Machine-learning estimates for materials that may not exist

At the ML-r2SCAN level, YTl2BiB2S7 (space group Cmmm) shows an electron effective mass of 0.6 m_e.
According to ML-r2SCAN, lanthanum fluorosulfide (space group P63mc, hexagonal) has an electron effective mass of 1.2 m_e.
At the ML-r2SCAN level, Ba3Al10HfO20 (space group C2/m) shows an electron effective mass of 0.5 m_e.
At the ML-r2SCAN level, K3Cs2Te4Cl6F40 (space group P-1, triclinic) shows an electron effective mass of 33 m_e.
According to ML-r2SCAN+U, U8Bi6Sb3Pb2W3O48 (space group P21, monoclinic) has an electron effective mass of 23 m_e.
At the ML-r2SCAN+U level, the sodium cobalt gold oxide Na2CoAuO4 (space group Amm2, orthorhombic) shows an electron effective mass of 1.4 m_e.
According to ML-r2SCAN, the cadmium copper oxide CdCu2O3 (space group Cmmm, orthorhombic) has an electron effective mass of 2.0 m_e.
At the ML-r2SCAN+U level, ordered Ca2Ta1.5Nb0.5NiO8 (space group P-1, triclinic) shows an electron effective mass of 4 m_e.